Estimated by a model fitted to DFT

Q: What does estimated r²SCAN+rVV10 give for rhombohedral RbLaS2(10-14) with an α2-Ti3Al(10-10) overlayer (remark: this method failed a lab check: work of separation)?
A: The W_sep is 1.65 J/m^2.